Ba5Zn2Al3Sb (P-6m2)
functional: ML-DFT (r2SCAN)
mean interband ε2 from 800 to 2500 nm: 22

Sc3Hf3GaN8 (R-3m)
functional: ML-DFT (r2SCAN)
cohesive energy: 6.6 eV/atom

K2MnAs4O12 (Pnma)
functional: ML-r²SCAN+U
mean field temperature: 6 K

ScPd2Y intermetallic (P6_3/mmc)
functional: ML-DFT (r2SCAN)
least unscreened plasma energy over polarisations: 3.7 eV

strontium lanthanum gold antimonide (SrLaAu2Sb2) (P-3m1)
functional: ML-r²SCAN+rVV10
states at Fermi level: 0.36 per eV per atom

Y6Al2N (Fm-3m)
functional: ML-DFT (r2SCAN)
reflectance (450 nm): 47 %

La8PtTe7 (Fm-3m)
functional: ML-r²SCAN+rVV10
wavelength (dip in reflectance): 582 nm

barium zinc molybdenum oxide (BaZnMo2O8) (P-3m1)
functional: ML-DFT (r2SCAN)
hydrostatic bulk modulus: 58 GPa

VPSO2 (Pbca)
functional: ML-r²SCAN + SOC
r2SCAN gap with the coupling: 0.7 eV

Ba5Sc2Mn4 intermetallic (Cmmm)
functional: ML-DFT (r2SCAN)
reflectance (dip in reflectance): 44 %

GeS2F12 (Pnnm)
functional: ML-r²SCAN+rVV10
estimated least direct gap: 5.8 eV

CeAlBO5 (P2_1/c)
functional: ML-DFT (r2SCAN)
volume: 10 Å³ per atom